Properties predicted by machine learning for known or invented materials (not first-principles results)

When Mo and W on each other's sites in W7MoO16 (space group P-6m2) (charge: 0) is calculated with ML-r2SCAN+rVV10, the energy required to interchange two atoms on nearby lattice sites is -0.14 eV.
We ran ML-r²SCAN on Ir and Zr on each other's sites in ZrIr3C (space group Pm-3m) (charge: 0) and found that its energy required to interchange two atoms on nearby lattice sites is 3.25 eV.
We ran ML-r²SCAN on Ge and Nb on each other's sites in Nb7VGe3 (space group I-4) (charge: 0) and found that its energy required to interchange two atoms on nearby lattice sites is 2.29 eV.
When the Co–Ca exchange defect in CaCo3 intermetallic (space group R-3m) (charge: 0) is calculated with ML-r²SCAN, the energy required to interchange two atoms on nearby lattice sites is 2.12 eV.